Estimates, from a fitted model

For each compound: ML-estimated fundamental band gap [eV]; ML-estimated θ_D [K]; ML-estimated highest phonon frequency [cm⁻¹]; ML-estimated formation enthalpy [eV per atom]
H₃SV is 2.4 410 1969 -0.39
CoC₂(ON)₂ is 3.9 350 2404 -0.49
Na₄PdP₂S₈ is 2.0 250 604 -0.9
BaNaIn₂SnS₆ (Cc, No. 9) is 2.6 220 367 -1.1
Ca₂HfO₄ is 5.9 490 683 -3.6
Ba₃TiTeO₈ is 3.4 380 772 -2.8
Li₄SePbO₇ is 3.2 420 768 -1.6
Zn₀.₉₄Sn₀.₀₆S is 3.2 330 327 -1.0
Cu₁.₉₃Hg₀.₄₉Zn₀.₄₉Si₁.₀₃Se₄ is 1.5 240 435 -0.44
LaSBr (Pbcm) is 3.6 220 283 -2.5
MgZr₀.₁Ti₀.₉O₃ is 3.9 690 751 -3.3
In0.23Ga0.77N is 2.5 550 707 -0.56
Ga₃.₅Al₀.₅As₂O₁₁ is 4.8 450 1042 -2.0
Tm₃LaS₆ is 2.3 280 339 -2.4
Ba₂As₁.₁₇Sb₀.₈₃S₅ is 1.9 220 404 -1.2
K3Li(MoO4)2 is 4.6 280 939 -2.2
In₁₂Ge₂I₉N₃O₁₃ is 2.4 200 959 -1.2
LiNd1.6Tb0.4HS3 (Immm) is 2.3 310 744 -1.9
O₇Sn₂Y₀.₄₆Gd₁.₅₄ is 4.9 500 748 -2.9
AgPr₀.₀₃Er₀.₉₇SiS₄ is 2.9 260 530 -1.3
Ba₂ZnP₂ (Cmc2₁, No. 36) is 1.3 250 283 -1.0
Tl₂Sn₀.₂Ge₀.₈Te₃ is 0.48 120 221 -0.26
Pt0.2W0.8S2 (P63/mmc) is 1.0 250 486 -0.70
La₉Yb₃In₂Se₂₁ is 1.3 230 222 -2.0
Ba₀.₁₄Sr₁.₈₆ZnWO₆ is 3.7 360 846 -2.7
Ce₃Si₂BrO₈ is 3.6 410 940 -3.5
Zn₀.₉₅S₀.₉₁Ga₀.₀₉P₀.₀₅ is 2.9 340 390 -1.0
K₀.₂₅Na₀.₇₅H₃Se₂O₆ is 4.9 300 1841 -1.1
Cd₅Al₂TeSe₇ is 2.2 190 359 -0.78
AsGePd is 0.73 300 274 -0.35
Ba₂CaSO₆ is 5.2 430 954 -2.8
Ga2Te2.9Se0.1 is 1.1 200 251 -0.55